Properties predicted by machine learning (not calculations).

ML-r2SCAN run on La6Zn5Al [Cmmm] finished: plasma energy ħω_p = 3.1 eV
ML-r2SCAN run on Sr2CdSeS2 [No. 9], (0 1 0)-oriented surface, from the bulk band edges finished: valence band maximum below the vacuum level = 4.8 eV
ML-r2SCAN run on a-Ni41Ta33Ti26 (remark: a learned potential made the glass; the modulus is about 15% above a fully relaxed glass's) finished: Young modulus = 124 GPa
ML-HSE06+SOC run on GaN/Mg0.1875Zn0.8125O on GaN(10−10) (remark: this method failed a lab check) finished: barrier height for electrons going from GaN to Mg0.1875Zn0.8125O = -0.1 eV